Predictions of a model fitted to DFT for real and hypothetical materials (not calculations)

With ML-DFT (r2SCAN), we obtain for Rb6Y2V5Ag2F24 (#5) an electron effective mass for density of states calculations of 0.60 m0. Calculations on Sn5CrO8 (#12) with ML-r2SCAN+U yield an electron effective mass for density of states calculations of 0.46 m0. With ML-DFT (r2SCAN), we obtain for Ca2Ta6O15(TeO3)2 (#12) an electron effective mass for density of states calculations of 2.37 m0. With ML-r2SCAN+rVV10, we obtain for Ga4Sb3P (#121) an electron effective mass for density of states calculations of 0.074 m0.